Surrogate-model predictions

Task: estimate the ML-predicted r2SCAN+rVV10 result for cubic Nb(100) on a cubic SrTe(100) substrate (remark: this method failed a lab check: work of separation).
Answer: W_sep 1.3 J m-2

Q: What does ML-predicted r2SCAN+rVV10 give for orthorhombic ZrPtGe(100) on a cubic RuS₂(100) substrate (remark: this method failed a lab check: work of separation)?
A: The W_sep is 3.2 J m-2.

Q: What does ML-predicted r2SCAN+rVV10 give for I4/mmm ZrH2(101) on C2/m Ga4GeO8(20-1) (remark: this method failed a lab check: work of separation)?
A: The W_sep is 1.1 J m-2.

Task: estimate the ML-predicted r2SCAN+rVV10 result for cubic Mo(110) on an orthorhombic Li₂PdO₂(001) substrate (remark: this method failed a lab check: work of separation).
Answer: W_sep 1.5 J m-2